Learned estimates of DFT results for possibly hypothetical materials (not simulated directly):

With ML-r2SCAN+rVV10, we obtain for a Ta₂B(001)/BiOBr(001) junction (remark: this method failed a lab check) an ideal work of separation (W_sep) of 0.96 J/m².
With ML-r2SCAN+rVV10, we obtain for a CuAu₃(100)/YN(100) junction (remark: this method failed a lab check) an ideal work of separation (W_sep) of 1.85 J/m².
Calculations on a ZrSiS(001)/CdCl₂(0001) junction, coincidence cell 2 with ML-r2SCAN+rVV10 (remark: this method failed a lab check) yield an ideal work of separation (W_sep) of 0.22 J/m².
With ML-r2SCAN+rVV10, we obtain for a Mo₂C(101)/AlSb(110) junction (remark: this method failed a lab check) an ideal work of separation (W_sep) of 2.52 J/m².
Calculations on a RbCl(100)/tetragonal BaTiO₃(100) junction, coincidence cell 2 with ML-r2SCAN+rVV10 (remark: this method failed a lab check) yield an ideal work of separation (W_sep) of 0.56 J/m².
With ML-r2SCAN+rVV10, we obtain for a HfTe₂(0001)/CdP₂(100) junction (remark: this method failed a lab check) an ideal work of separation (W_sep) of 0.35 J/m².
Calculations on a Co₂MnSn(100)/Ru(10-10) junction with ML-r2SCAN+rVV10 (remark: this method failed a lab check) yield an ideal work of separation (W_sep) of 5.42 J/m².
With ML-r2SCAN+rVV10, we obtain for a SrGd₂O₄(001)/NiAl(110) junction (remark: this method failed a lab check) an ideal work of separation (W_sep) of 1.39 J/m².